{"compound": "Y₂Ag₂SeS₃", "space_group": "C2", "system": "barium substitutional on yttrium, in the growth that favours it most", "method": "ML-r2SCAN+rVV10 with HSE06 band edges", "remark": "further charges may be stable", "formation energy at the VBM for charge state +1 [eV]": 2.1}
{"compound": "Ga₄AsP₃", "space_group": "Amm2", "system": "selenium substitutional on phosphorus, in the growth that favours it most", "method": "ML-r2SCAN+rVV10 with HSE06 band edges", "remark": "further charges may be stable", "formation energy at the VBM for charge state +1 [eV]": -0.5}
{"compound": "MgCdS₂", "space_group": "P4̄m2", "system": "nitrogen substitutional on sulfur, in the growth that favours it most", "method": "ML-r2SCAN with HSE06 band edges", "remark": "further charges may be stable", "formation energy at the VBM for charge state +1 [eV]": 3.0}
{"compound": "MgSeO₃", "space_group": "Pnma", "system": "lithium substitutional on magnesium, in the growth that favours it most", "method": "ML-r2SCAN with HSE06 band edges", "remark": "further charges may be stable", "formation energy at the VBM for charge state +1 [eV]": 1.7}
{"compound": "MgCN2", "space_group": "R-3m", "system": "Al on Mg's site, in the growth that favours it most", "method": "ML-r2SCAN with HSE06 band edges", "remark": "further charges may be stable", "formation energy at the VBM for charge state +1 [eV]": -0.6}
{"compound": "ScSbSe3", "space_group": "P21/m", "system": "Sb vacancy, in the growth that favours it most", "method": "ML-r2SCAN+rVV10 with HSE06 band edges", "remark": "further charges may be stable", "formation energy at the VBM for charge state +1 [eV]": 1.3}
{"compound": "Ba2InNbO6", "space_group": "Fm-3m", "system": "Cr on In's site, in the growth that favours it most", "method": "ML-r2SCAN with HSE06 band edges", "remark": "further charges may be stable", "formation energy at the VBM for charge state +1 [eV]": -1.7}
{"compound": "PrNaO₂", "space_group": "Fd3̄m", "system": "native oxygen interstitial, in the growth that favours it most", "method": "ML-r2SCAN+rVV10 with HSE06 band edges", "remark": "further charges may be stable", "formation energy at the VBM for charge state +1 [eV]": 0.9}
{"compound": "ZnScAsO", "space_group": "P4/nmm", "system": "arsenic antisite on the oxygen site, in the growth that favours it most", "method": "ML-r2SCAN with HSE06 band edges", "remark": "further charges may be stable", "formation energy at the VBM for charge state +1 [eV]": 3.7}
{"compound": "ScBO3", "space_group": "R-3c", "system": "Au on Sc's site, in the growth that favours it most", "method": "ML-r2SCAN with HSE06 band edges", "remark": "further charges may be stable", "formation energy at the VBM for charge state +1 [eV]": 1.2}
{"compound": "Ag₆Cd₁₅Ge₃Te₁₀S₁₄", "space_group": "R3̄", "system": "aluminum substitutional on cadmium, in the growth that favours it most", "method": "ML-r2SCAN with HSE06 band edges", "remark": "further charges may be stable", "formation energy at the VBM for charge state +1 [eV]": -0.3}
{"compound": "CoAgSbS₃", "space_group": "P2₁2₁2₁", "system": "cobalt antisite on the antimony site, in the growth that favours it most", "method": "ML-r2SCAN with HSE06 band edges", "remark": "further charges may be stable", "formation energy at the VBM for charge state +1 [eV]": 1.1}
{"compound": "SmKCS₄", "space_group": "P2₁2₁2₁", "system": "thulium substitutional on samarium, in the growth that favours it most", "method": "ML-r2SCAN+rVV10 with HSE06 band edges", "remark": "further charges may be stable", "formation energy at the VBM for charge state +1 [eV]": -0.2}
{"compound": "MgP₂", "space_group": "P4₃2₁2", "system": "cobalt substitutional on phosphorus, in the growth that favours it most", "method": "ML-r2SCAN with HSE06 band edges", "remark": "further charges may be stable", "formation energy at the VBM for charge state +1 [eV]": 2.1}
{"compound": "Be₂Zn₂MgTe₅", "space_group": "P3m1", "system": "fluorine substitutional on tellurium, in the growth that favours it most", "method": "ML-r2SCAN+rVV10 with HSE06 band edges", "remark": "further charges may be stable", "formation energy at the VBM for charge state +1 [eV]": 1.1}
{"compound": "Cu2ZrTe3", "space_group": "C2/m", "system": "Br on Te's site, in the growth that favours it most", "method": "ML-r2SCAN+rVV10 with HSE06 band edges", "remark": "further charges may be stable", "formation energy at the VBM for charge state +1 [eV]": 0.6}
{"compound": "PaAlCaO₅", "space_group": "C2/c", "system": "oxygen vacancy, in the growth that favours it most", "method": "ML-r2SCAN with HSE06 band edges", "remark": "further charges may be stable", "formation energy at the VBM for charge state +1 [eV]": -2.2}
{"compound": "HgSb₂", "space_group": "Pc", "system": "antimony vacancy, in the growth that favours it most", "method": "ML-r2SCAN+rVV10 with HSE06 band edges", "remark": "further charges may be stable", "formation energy at the VBM for charge state +1 [eV]": 1.1}
{"compound": "Ba2PtHfO6", "space_group": "R3m", "system": "Nd on Pt's site, in the growth that favours it most", "method": "ML-r2SCAN with HSE06 band edges", "remark": "further charges may be stable", "formation energy at the VBM for charge state +1 [eV]": 2.6}
{"compound": "CaEr₂Se₄", "space_group": "Fd3̄m", "system": "erbium antisite on the calcium site, in the growth that favours it most", "method": "ML-r2SCAN+rVV10 with HSE06 band edges", "remark": "further charges may be stable", "formation energy at the VBM for charge state +1 [eV]": -1.9}
{"compound": "CuBaSi₂P₃", "space_group": "P2₁/m", "system": "oxygen substitutional on phosphorus, in the growth that favours it most", "method": "ML-r2SCAN with HSE06 band edges", "remark": "further charges may be stable", "formation energy at the VBM for charge state +1 [eV]": 1.4}
{"compound": "Li₅SbO₅", "space_group": "C2/m", "system": "antimony vacancy, in the growth that favours it most", "method": "ML-r2SCAN with HSE06 band edges", "remark": "further charges may be stable", "formation energy at the VBM for charge state +1 [eV]": 5.2}
{"compound": "Al₄SiO₈", "space_group": "C2/m", "system": "fluorine substitutional on oxygen, in the growth that favours it most", "method": "ML-r2SCAN with HSE06 band edges", "remark": "further charges may be stable", "formation energy at the VBM for charge state +1 [eV]": -3.0}